Estimates for ideal, clean interfaces

{"compound": "CoSi (100) on a LaAsTe (101) substrate", "method": "ML-r2SCAN+rVV10", "remark": "this method failed a lab check: work of separation", "W_sep [J/m2]": 1.07}
{"compound": "Pm-3m YbHg(110) on Fd-3m LuRh2(111)", "method": "ML-r2SCAN+rVV10", "W_sep [J/m2]": 3.02}
{"compound": "P63/mmc Co(10-11) on I4/mcm TiSb2(112)", "method": "ML-r2SCAN+rVV10", "W_sep [J/m2]": 3.04}
{"compound": "TaN (11-20) [P-6m2] on a GaAs (110) substrate", "method": "ML-r2SCAN+rVV10", "remark": "this method failed a lab check: work of separation", "W_sep [J/m2]": 1.73}
{"compound": "TiTe2 (0001) on a TiAl (001) substrate", "method": "ML-r2SCAN+rVV10", "W_sep [J/m2]": 2.26}
{"compound": "Mo2N (101) on a Co2Si (001) substrate", "method": "ML-r2SCAN+rVV10", "W_sep [J/m2]": 4.64}
{"compound": "TiB (101) (FeB structure)/La (111) interface", "method": "ML-r2SCAN+rVV10", "remark": "this method has passed no lab check, and failed one on pairs that react", "W_sep [J/m2]": 2.94}
{"compound": "BiOCl (001) on a SrBi2Ta2O9 (100) substrate", "method": "ML-r2SCAN+rVV10", "W_sep [J/m2]": 0.45}